a (021)-oriented Y3Ir3Cu surface (Cmcm) was studied in an ML model of the study of adsorption in HSE06 (starting from r²SCAN's structures), where its HSE06-calculated nitrogen adsorption energy ΔE_N equals -1.03 eV.

Within an ML model of the study of adsorption in HSE06 (starting from r²SCAN's structures), the (001) surface of La2Rh2Pd (P4/mbm) is found to have a HSE06-calculated sulfur adsorption energy ΔE_S of -2.63 eV.

The (102) surface of TiSc (P4/mmm) was studied in ML-RPBE, where its adsorption energy of atomic oxygen at the GGA-RPBE level equals -3.54 eV.

a (310)-oriented InGa2CrS6 surface (C2/c) was studied in ML-RPBE, where its adsorption energy of atomic hydrogen at the GGA-RPBE level equals -0.19 eV.

Within ML-DFT (r2SCAN), the (001) surface of MoGaPt (I41md) is found to have a r²SCAN adsorption energy of N of -0.31 eV.

a (11-24)-oriented ZrAuMg surface (P63/mmc) was studied in ML-DFT (r2SCAN), where its DFT-r2SCAN CO adsorption energy equals -2.37 eV.

a (101)-oriented Ta4TiW3C4 surface (Imma) was studied in ML-RPBE, where its adsorption energy of atomic sulfur at the GGA-RPBE level equals -2.97 eV.

Within an ML model of the study of adsorption in HSE06+D4 (starting from r²SCAN's structures), the (111) surface of SrZrNbIr2 (I-4m2) is found to have a HSE06-D4 Ead of O of -2.67 eV.

Within ML-RPBE, the (10-110) surface of HfZr4Si5 (R-3m) is found to have an adsorption energy of atomic hydrogen at the GGA-RPBE level of -0.11 eV.

Within ML-RPBE, a (113)-oriented HfZr2Pd9 surface (P4/mmm) is found to have an adsorption energy of atomic nitrogen at the GGA-RPBE level of 0.18 eV.

Within ML-DFT (r2SCAN), a (111)-oriented ZrPt2Sn3 surface (Pn-3m) is found to have a r²SCAN adsorption energy of O of -0.94 eV.

Within ML-DFT (r2SCAN), a (001)-oriented V2Mo surface (Fmmm) is found to have a r²SCAN adsorption energy of F of -2.25 eV.